crystal  space group  method  isochoric specific heat at 298 K [J/(g K)]
titanium tungsten silicide (Ti<sub>2</sub>W<sub>3</sub>Si)  R3  ML-r2SCAN meta-GGA  0.20
GeO<sub>12</sub>P<sub>3</sub>Ta  R3c  ML-r2SCAN meta-GGA  0.50
GaCo2B  Pnma  ML-r2SCAN meta-GGA  0.42
Al<sub>7</sub>BFe<sub>7</sub>Ru<sub>7</sub>W<sub>10</sub>  Pm  ML-r2SCAN meta-GGA  0.22
Bi2Se2Te  P63/mmc  ML-r²SCAN+rVV10  0.17
Cr<sub>4</sub>MgO<sub>8</sub>S  C2  ML-r²SCAN+U  0.64
indium gallium selenide (InGaSe<sub>3</sub>)  Cc  ML-r²SCAN+rVV10  0.28
yttrium molybdenum nitride (Y<sub>9</sub>Mo<sub>3</sub>N<sub>2</sub>)  P-3m1  ML-r2SCAN meta-GGA  0.29
Hf8H5As3  R-3m  ML-r2SCAN meta-GGA  0.18
Mg2FeAl  Fm-3m  ML-r2SCAN meta-GGA  0.70
tin neodymium gallium oxide (SnNdGaO<sub>4</sub>)  P2<sub>1</sub>2<sub>1</sub>2<sub>1</sub>  ML-r2SCAN meta-GGA  0.36
BaPSb  Pm  ML-r2SCAN meta-GGA  0.25
copper cobalt sulfide (CuCo<sub>2</sub>S<sub>4</sub>)  P4/nmm  ML-r²SCAN+rVV10  0.49
Ag2ZnPuS4  I-42m  ML-r2SCAN meta-GGA  0.29
strontium cadmium selenide (Sr<sub>3</sub>CdSe<sub>4</sub>)  P-43m  ML-r2SCAN meta-GGA  0.28
cadmium zirconium tantalum oxide (CdZrTa<sub>2</sub>O<sub>8</sub>)  Amm2  ML-r2SCAN meta-GGA  0.33
SmF3  Pnma  ML-r2SCAN meta-GGA  0.41
MnIrSb  F-43m  ML-r2SCAN meta-GGA  0.19
lithium sulfide (Li<sub>2</sub>S<sub>3</sub>)  Fdd2  ML-r2SCAN meta-GGA  1.0
Al<sub>2</sub>As<sub>4</sub>Ca<sub>3</sub>Ga<sub>3</sub>Sb<sub>4</sub>Sc  Pnma  ML-r2SCAN meta-GGA  0.33
ordered AgInTe<sub>1.5</sub>S<sub>0.5</sub>  C2  ML-r²SCAN+rVV10  0.22
C<sub>2</sub>O<sub>6</sub>Sb<sub>2</sub>  C2/m  ML-r²SCAN+U  0.45
Ba3VZn2AsO10  P-1  ML-r²SCAN+rVV10  0.41
tin oxide (Sn<sub>3</sub>O<sub>5</sub>)  P-1  ML-r2SCAN meta-GGA  0.36
calcium bromide (CaBr<sub>2</sub>)  C2/m  ML-r²SCAN+rVV10  0.36
FGdTe  P4/nmm  ML-r2SCAN meta-GGA  0.23
Co<sub>6</sub>O<sub>12</sub>Sb  R-3  ML-r²SCAN+U  0.50
Ca2Zn2As3  I-4m2  ML-r²SCAN+rVV10  0.38
O<sub>14</sub>S<sub>3</sub>SeY<sub>4</sub>  Cc  ML-r2SCAN meta-GGA  0.50
Al8SbAs7  F-43m  ML-r²SCAN+rVV10  0.41
HgIn<sub>4</sub>P<sub>4</sub>S  R3m  ML-r²SCAN+rVV10  0.28
samarium manganese oxide (Sm<sub>2</sub>Mn<sub>2</sub>O<sub>7</sub>)  P-42<sub>1</sub>m  ML-r²SCAN+U  0.40